mercury phosphide (HgP2) (P63/mmc, #194), (0001) facet by ML-DFT-r2SCAN => VBM depth below vacuum 5.07 eV